ML estimates for real and hypothetical materials

formula  theory  remark  zero-frequency dielectric constant
amorphous N75Bi25 oxide  ML-r²SCAN  a learned potential made the glass  12.6
a-Si-Mg-O-N (cation ratio Si:Mg = 85:15, N/(N+O) = 0.26)  ML-r²SCAN  a learned potential made the glass  5.95